amorphous Al67Zr20Ti13 oxide
functional: ML-r2SCAN+rVV10
remark: a learned potential made the glass
formation energy: -3.3 eV atom⁻¹

non-crystalline Al2O3-BaO (43.8 mol% BaO, balance Al2O3)
functional: ML-r2SCAN+rVV10
remark: a learned potential made the glass
formation energy: -3.3 eV atom⁻¹

non-crystalline Ti0.58W0.29Hf0.13O1.32N0.65
functional: ML-r2SCAN+rVV10
remark: a learned potential made the glass
formation energy: -2.4 eV atom⁻¹

amorphous Al62Si30Y8 oxide
functional: ML-r2SCAN+rVV10
remark: a learned potential made the glass
formation energy: -3.2 eV atom⁻¹

amorphous Si78N15Zr7 oxynitride with 39% N
functional: ML-r2SCAN+rVV10
remark: a learned potential made the glass
formation energy: -2.1 eV atom⁻¹

non-crystalline ZrO2-La2O3-SiO2 (17 mol% La2O3 and 12.9 mol% SiO2, balance ZrO2)
functional: ML-r2SCAN+rVV10
remark: a learned potential made the glass
formation energy: -3.6 eV atom⁻¹

non-crystalline Si0.74Ti0.26O0.8N0.8
functional: ML-r2SCAN+rVV10
remark: a learned potential made the glass
formation energy: -2.0 eV atom⁻¹

amorphous Si67B25H8 at 2.535 g/cm³
functional: ML-r2SCAN+rVV10
remark: a learned potential made the glass
formation energy: 0.3 eV atom⁻¹

non-crystalline Te50Ge23Sb23S4
functional: ML-r2SCAN+rVV10
remark: a learned potential made the glass
formation energy: 0.0 eV atom⁻¹

amorphous Al57La43 oxide
functional: ML-r2SCAN+rVV10
remark: a learned potential made the glass
formation energy: -3.5 eV atom⁻¹

amorphous Zr83Sb17 oxide
functional: ML-r2SCAN+rVV10
remark: a learned potential made the glass
formation energy: -3.3 eV atom⁻¹

amorphous Fe69Si9P18Ta4
functional: ML-r²SCAN
remark: a learned potential made the glass
formation energy: -0.1 eV atom⁻¹

non-crystalline Si0.44B0.22Ba0.2Al0.14O0.84N0.52
functional: ML-r2SCAN+rVV10
remark: a learned potential made the glass
formation energy: -2.3 eV atom⁻¹

non-crystalline SiO2-Na2O-Al2O3-B2O3 (16.6 mol% Na2O, 11.3 mol% Al2O3 and 4.6 mol% B2O3, balance SiO2)
functional: ML-r2SCAN+rVV10
remark: a learned potential made the glass
formation energy: -2.9 eV atom⁻¹

non-crystalline BaO/ZrO2-doped HfO2 (12 mol% BaO and 7 mol% ZrO2)
functional: ML-r2SCAN+rVV10
remark: a learned potential made the glass
formation energy: -3.7 eV atom⁻¹

non-crystalline TiO2-In2O3-SnO2 (32 mol% SnO2 and 18.3 mol% In2O3, balance TiO2)
functional: ML-r2SCAN+rVV10
remark: a learned potential made the glass
formation energy: -2.5 eV atom⁻¹

amorphous Sn83Al17 oxide
functional: ML-r2SCAN+rVV10
remark: a learned potential made the glass
formation energy: -1.9 eV atom⁻¹

non-crystalline Te0.58Si0.42O2
functional: ML-r2SCAN+rVV10
remark: a learned potential made the glass
formation energy: -1.8 eV atom⁻¹

non-crystalline Te79Ge12Se9
functional: ML-r2SCAN+rVV10
remark: a learned potential made the glass
formation energy: 0.1 eV atom⁻¹

non-crystalline Hf86S14
functional: ML-r2SCAN+rVV10
remark: a learned potential made the glass
formation energy: -0.3 eV atom⁻¹

non-crystalline H0.53Si0.47 (ρ = 2.065 g/cm³)
functional: ML-r2SCAN+rVV10
remark: a learned potential made the glass
formation energy: 0.2 eV atom⁻¹

non-crystalline Se68Te23Ge9
functional: ML-r2SCAN+rVV10
remark: a learned potential made the glass
formation energy: 0.0 eV atom⁻¹

amorphous Ta39Sn31Co30 oxide
functional: ML-r2SCAN+rVV10
remark: a learned potential made the glass
formation energy: -2.4 eV atom⁻¹

non-crystalline Ta2O5-WO3-Nb2O5 (26.1 mol% Ta2O5 and 23.1 mol% Nb2O5, balance WO3)
functional: ML-r2SCAN+rVV10
remark: a learned potential made the glass
formation energy: -2.6 eV atom⁻¹